Rough figures, taken from calculations and perturbed at random

approximate hybrid DFT (HSE06) gives a defect pair of substitutional B and substitutional Be in carbon (C) (Fd3̄m) an E_b (positive means attraction) for neutral pair from neutral constituents of 1.97 eV. approximate hybrid DFT (HSE06) gives a defect pair of substitutional La on the Zr site and a missing O atom in zircon (ZrSiO₄) an E_b (positive means attraction) for E_F at the VBM of 0.73 eV. approximate hybrid DFT (HSE06) gives a defect pair of substitutional Al on the Mg site and substitutional N on the O site in magnesium monoxide (MgO) an E_b (positive means attraction) for Al(Mg)⁺ + N(O)⁻ ⇌ (Al(Mg)-N(O))⁰ of 0.86 eV. approximate hybrid DFT (HSE06) gives a defect pair of substitutional B on the Al site and substitutional O on the N site in aluminium nitride (AlN) an E_b (positive means attraction) for B(Al)⁰ + O(N)⁻ ⇌ (B(Al)-O(N))⁻ of 1.71 eV. approximate hybrid DFT (HSE06) gives a defect pair of substitutional N on the P site and the H interstitial in indium monophosphide (InP) an E_b (positive means attraction) for N(P)⁰ + Hᵢ⁺ + e⁻ ⇌ (N(P)-Hᵢ)⁰ of 1.47 eV. approximate hybrid DFT (HSE06) predicts that a defect pair of a missing O atom and the H interstitial in alpha-quartz silicon(IV) oxide has an E_b (positive means attraction) for v(O)⁰ + Hᵢ⁻ ⇌ (v(O)-Hᵢ)⁻ of 0.61 eV. approximate hybrid DFT (HSE06) gives Al on Ga's site next to Ti on Ga's site in β-Ga2O3 (C2/m) an E_b (positive means attraction) for neutral pair from neutral constituents of 0.41 eV. approximate hybrid DFT (HSE06) predicts that F on N's site next to Li on Ga's site in wurtzite GaN (P63mc) has an E_b (positive means attraction) for neutral pair from neutral constituents of 6.08 eV. approximate hybrid DFT (HSE06) gives a defect pair of substitutional Mg on the Al site and substitutional N on the O site in rhombohedral lanthanum aluminium oxide (R3̄c) an E_b (positive means attraction) for Mg(Al)⁰ + N(O)⁴⁺ ⇌ (Mg(Al)-N(O))⁴⁺ of 0.88 eV. approximate hybrid DFT (HSE06) predicts that Be on B's site next to a vacancy of B in cubic BAs (F-43m) has an E_b (positive means attraction) for Be(B)⁻ + v(B)⁻ ⇌ (Be(B)-v(B))²⁻ of -0.05 eV. approximate hybrid DFT (HSE06) predicts that a defect pair of substitutional Cu on the Ga site and a missing As atom in gallium monoarsenide (GaAs) (remark: v_As can rearrange into a lower defect) has an E_b (positive means attraction) for Cu(Ga)⁰ + v(As)⁺ ⇌ (Cu(Ga)-v(As))⁺ of 1.59 eV. approximate hybrid DFT (HSE06) gives a defect pair of substitutional N on the O site and a missing Y atom in bixbyite yttrium sesquioxide an E_b (positive means attraction) for N(O)²⁺ + v(Y)⁰ ⇌ (N(O)-v(Y))²⁺ of 5.66 eV. approximate hybrid DFT (HSE06) predicts that a defect pair of substitutional N on the O site and substitutional N on the O site in hexagonal lanthanum sesquioxide (remark: a level of N_O–N_O may be missing) has an E_b (positive means attraction) for E_F at midgap of 1.19 eV. approximate hybrid DFT (HSE06) gives S on C's site next to interstitial C in 4H-SiC (P63mc) (remark: S_C–C_i(+3) is lower with its parts further apart; the host may rearrange around S_C–C_i(+3)) an E_b (positive means attraction) for S(C)²⁺ + Cᵢ⁺ ⇌ (S(C)-Cᵢ)³⁺ of -1.84 eV. approximate hybrid DFT (HSE06) gives F on O's site next to Mg on Al's site in θ-Al2O3 (C2/m) an E_b (positive means attraction) for E_F at the CBM of -0.08 eV. approximate hybrid DFT (HSE06) predicts that a defect pair of substitutional Mg on the Si site and substitutional P on the Si site in β-trisilicon tetranitride (P6₃/m) has an E_b (positive means attraction) for Mg(Si)²⁻ + P(Si)⁻ ⇌ (Mg(Si)-P(Si))³⁻ of -0.5 eV. approximate hybrid DFT (HSE06) predicts that a defect pair of substitutional Ga on the Zr site and substitutional Mg on the Zr site in monoclinic zirconium(IV) oxide (remark: the host may rearrange around Ga_Zr–Mg_Zr(0)) has an E_b (positive means attraction) for neutral pair from neutral constituents of 1.06 eV. approximate hybrid DFT (HSE06) predicts that As on Te's site next to P on Te's site in zinc-blende CdTe (F-43m) has an E_b (positive means attraction) for As(Te)⁻ + P(Te)⁻ ⇌ (As(Te)-P(Te))²⁻ of -0.15 eV. approximate hybrid DFT (HSE06) gives a defect pair of substitutional Ga and substitutional Ga in elemental silicon (Si) an E_b (positive means attraction) for neutral pair from neutral constituents of 0.97 eV. approximate hybrid DFT (HSE06) gives a defect pair of substitutional Lu on the Hf site and substitutional Si on the Hf site in m-hafnium(IV) oxide an E_b (positive means attraction) for E_F at midgap of 0.38 eV. approximate hybrid DFT (HSE06) gives a defect pair of substitutional F on the O site and substitutional Li on the Zn site in indium gallium zinc oxide (InGaZnO₄) (P2/m) (ordered alloy structure) an E_b (positive means attraction) for F(O)⁺ + Li(Zn)⁺ ⇌ (F(O)-Li(Zn))²⁺ of -0.25 eV. approximate hybrid DFT (HSE06) predicts that a defect pair of substitutional C on the Si site and the O interstitial in zinc-blende SiGe (ordered alloy structure) (remark: C_Si–O_i(0) can rearrange into a lower defect; C_Si(0) can rearrange into a lower defect) has an E_b (positive means attraction) for C(Si)⁰ + Oᵢ⁰ ⇌ (C(Si)-Oᵢ)⁰ of 0.15 eV. approximate hybrid DFT (HSE06) predicts that a defect pair of a missing W atom and a missing W atom in 2H-tungsten(IV) sulfide (P6₃/mmc) (remark: v_W–v_W(-3) may not be converged) has an E_b (positive means attraction) for v(W)²⁻ + v(W)⁻ ⇌ (v(W)-v(W))³⁻ of 1.25 eV. approximate hybrid DFT (HSE06) gives a defect pair of substitutional Cd on the Ga site and substitutional O on the P site in gallium monophosphide (GaP) an E_b (positive means attraction) for Cd(Ga)⁻ + O(P)⁻ ⇌ (Cd(Ga)-O(P))²⁻ of 0.48 eV.